In place of calculations or measurements, all entries below give a machine-learned model's estimate of what the named method would yield. Some random noise has been added.

The predicted work of separation (relaxed separated slabs minus the joined interface, per unit area, with the impurity on its preferred side) for the Ni(001)/O-terminated delafossite-type PtCoO2(0001) interface after the addition of 1.4e15 atoms/cm² of fluorine (remark: not checked against measurements), using estimated r²SCAN, is about 0.19 J m-2.
What does estimated r2SCAN+rVV10 give for the relaxed work of separation (impurity left on the energetically preferred surface) of a layer of Sb(0001) on a substrate of Si-terminated FeSi-type CoSi(111) with fluorine at a coverage of 1.11 ML sandwiched between them (remark: this method has passed no lab check, and failed one on pairs that react)? about 0.4 J m-2.
In estimated r²SCAN, the relaxed work of separation associated with W(110) on TiSi-terminated Mn5Si3-type Ti5Si3(10-11) with 4.1e14 zirconium atoms per square centimetre where the two meet (remark: not checked against measurements) is about 3.6 J m-2.
Question: For a layer of TiN(001) on a substrate of TaN(10-11) (ε-TaN type) with fluorine at a coverage of 1/3 ML sandwiched between them (remark: this method has passed no lab check, and failed one on pairs that react), what is the work of adhesion (energy per area to part the interface into relaxed surfaces, leaving the impurity where the energy is lower) in estimated r2SCAN+rVV10? Answer: 1.3 J m-2.
The estimated r²SCAN result for the relaxed separation work (lower of the values for leaving the impurity on the film or on the substrate) of an overlayer of TiN(001) on BaO-terminated cubic perovskite-type BaTiO3(001) with 8.8 atoms/nm² of carbon at the buried interface (remark: not checked against measurements) is about 0.2 J m-2.
With estimated r²SCAN, the relaxed separation work (lower of the values for leaving the impurity on the film or on the substrate) for Ir(111) deposited over 0.87 ML of boron on TaN(001) (rock salt type) (remark: not checked against measurements) is about 3.2 J m-2.
